YCu5 on a 3C-SiC(001) substrate | ML-r²SCAN | interface energy per unit area 1.5 J/m^2
YPd3 on Ge(001) | ML-r²SCAN | interface energy per unit area 0.2 J/m^2
diiron arsenide on a gallium antimonide (110) substrate | ML-r²SCAN | interface energy per unit area 1.5 J/m^2
AuSb2 on AlN(0001) | ML-r²SCAN | interface energy per unit area 2.0 J/m^2
erbium monosilicide on a germanium(110) substrate | ML-r²SCAN | interface energy per unit area 0.0 J/m^2
Mo3Os on a silicon(001) substrate, with interfacial Al | ML-r²SCAN | interface energy per unit area 0.7 J/m^2
Ti3Pd5 on a diamond(001) substrate | ML-r²SCAN | interface energy per unit area 3.4 J/m^2
VB on InGaAs2(110) | ML-r²SCAN | interface energy per unit area 2.1 J/m^2
lanthanum monoselenide on a zinc oxide (000-1) substrate | ML-r²SCAN | interface energy per unit area -2.0 J/m^2
MoNi3 on a gallium arsenide (110) substrate | ML-r²SCAN | interface energy per unit area 1.0 J/m^2
Nb3Pt on a 4H-SiC(000-1) substrate | ML-r²SCAN | interface energy per unit area 1.6 J/m^2
Ti3Cu4 on InAs(001) | ML-r²SCAN | interface energy per unit area -0.3 J/m^2
Pt7Cu on a Ga2AsSb(001) substrate | ML-r²SCAN | interface energy per unit area -0.6 J/m^2
strontium on an InGaP2(110) substrate | ML-r²SCAN | interface energy per unit area -2.2 J/m^2
Sc3Si5 on GaN(0001) | ML-r²SCAN | interface energy per unit area -0.2 J/m^2
VCoSi on a cadmium telluride (001) substrate | ML-r²SCAN | interface energy per unit area 1.8 J/m^2